Throughout this document, values are a machine-learned model's estimates of what the named functional would produce, not calculations or measurements. Some random noise has been added.

Estimated interface segregation energy (lowest-energy interface site minus semiconductor bulk site) for the Ti_i defect placed at the NbB-on-Si(001) interface (remark: an idealized interface) (ML-predicted r2SCAN): -2.7 eV.
Note that the ML-predicted r2SCAN interfacial segregation energy (energy at the preferred interface site, taking the semiconductor interior as zero) for one Al atom in an interstitial position at the interface between Ni3Ge and Ge(110) (remark: an idealized interface) is -3.24 eV.
For In occupying one Si site placed at the ScAl3-on-Si(110) interface (remark: an idealized interface), the energy of segregation (dopant at the optimal interface site minus dopant in the semiconductor) expected from ML-predicted r2SCAN is -1.39 eV.
The segregation energy (dopant energy at the best interface site minus that inside the semiconductor) obtained with ML-predicted r2SCAN for C at a site normally held by Si at the buried interface of Rh2Si (Co2Si type)-covered Si(110) (remark: an idealized interface) is about -0.7 eV.
If you need the best-site segregation energy (interface minus semiconductor interior) for As at a site normally held by Si at the SiGe(001) face beneath a layer of NbNi3 (remark: an idealized interface), ML-predicted r2SCAN gives -0.93 eV.
The ML-predicted r2SCAN prediction for the segregation energy of an extra O atom between lattice sites in the interfacial region of Pt3In (relaxed from COD 9009698)/Si(110) (remark: an idealized interface) is -0.5 eV.
Entry for an extra W atom between lattice sites placed at the amorphous Ho2Si2O7-on-Si(001) interface (remark: an idealized interface; a learned potential made the glass): ML-predicted r2SCAN dopant segregation energy (best interface site relative to the semiconductor interior, negative if the interface is preferred) = -0.1 eV.
Estimated interfacial segregation energy for a single Ta interstitial at an interface site in the YGe (CrB type)/Si(111) stack (remark: an idealized interface) (ML-predicted r2SCAN): -1.1 eV.
ML-predicted r2SCAN puts the bulk-to-interface segregation energy for one O atom in an interstitial position at the interface of Eu on Si(001) (remark: an idealized interface) at about -2.0 eV.
The ML-predicted r2SCAN interface segregation energy for one Sc atom in an interstitial position at the interface between Cd and Si(001) (remark: an idealized interface) is -1.8 eV.
Our ML-predicted r2SCAN estimate of the bulk-to-interface segregation energy for Bi at a site normally held by Si located at the Si(111)/Ni3Ge boundary (remark: an idealized interface) is -0.6 eV.
Note on one Pt atom in an interstitial position at the interface that Ge(110) forms with Li (remark: an idealized interface): interfacial segregation energy (energy at the preferred interface site, taking the semiconductor interior as zero) with ML-predicted r2SCAN is about -2.47 eV.
Next is one Nb atom in an interstitial position at the interface of amorphous Zr0.8Sc0.2O1.9 on Ge(001) (remark: an idealized interface; a learned potential made the glass), where ML-predicted r2SCAN puts the dopant segregation energy at -3.4 eV.
